A fitted model's guesses for materials that may not exist:

1. magnetoplumbite-type BaGa₁₂O₁₉: ML-r2SCAN transverse sound speed 3.8 km/s
2. hexagonal Co₇Zn₂ [No. 189]: ML-r2SCAN transverse sound speed 2.8 km/s
3. triclinic As₆La₃MoO₂₇Y₃ [No. 2]: ML-r2SCAN transverse sound speed 2.8 km/s
4. Ba8Mn5Co2Ag5Te12Pd3 [P-1]: ML-r2SCAN+U transverse sound speed 1.8 km/s
5. Ca5B2O [I4/mcm]: ML-r2SCAN transverse sound speed 3.2 km/s
6. tetragonal OP₂Zn₄ [No. 139]: ML-r2SCAN transverse sound speed 2.9 km/s
7. MoF4 [I4/mmm]: ML-r2SCAN+rVV10 transverse sound speed 2.7 km/s
8. GdNiZn2 [Cmcm]: ML-r2SCAN transverse sound speed 1.9 km/s
9. cubic As₆Er₃Pd₂₀ [No. 225]: ML-r2SCAN transverse sound speed 1.7 km/s
10. FeRu4Al3 [P4/mmm]: ML-r2SCAN transverse sound speed 3.9 km/s
11. rhombohedral BiGe₇Si₂SnZr₂ [No. 160]: ML-r2SCAN transverse sound speed 2.8 km/s
12. NbNiSi2As2 [P4mm]: ML-r2SCAN transverse sound speed 3.8 km/s
13. orthorhombic In₂P₄Sr₃ [No. 58]: ML-r2SCAN+rVV10 transverse sound speed 2.7 km/s
14. monoclinic Au₃Pd₅Sn [No. 11]: ML-r2SCAN transverse sound speed 1.6 km/s
15. orthorhombic S₄SiSr₂ [No. 62]: ML-r2SCAN+rVV10 transverse sound speed 2.3 km/s
16. CsRh2Cd2 [I4/mmm]: ML-r2SCAN transverse sound speed 1.5 km/s